These calculated values have been blurred a little, so none is exact

formula, case, method, charge-conserving binding energy for Ca_Ga(-1) + Si_Ga(+1) → Ca_Ga–Si_Ga(0) [eV]
monoclinic Ga2O3, Ca_Ga-Si_Ga complex, approximate HSE06, 1